Ti6Ru7Al16 [Fm-3m]
functional: ML-r²SCAN
remark: without LO-TO splitting
highest zone-center phonon: 413 cm-1

C₂₂H₂₆N₄O₄ [P1̄]
functional: ML-r²SCAN
remark: without LO-TO splitting
highest zone-center phonon: 3209 cm-1

SnHfSrS₅ [P2₁2₁2₁]
functional: ML-r²SCAN
remark: without LO-TO splitting
highest zone-center phonon: 382 cm-1

GaCsO₂ [R3̄m]
functional: ML-r2SCAN+rVV10
remark: without LO-TO splitting
highest zone-center phonon: 658 cm-1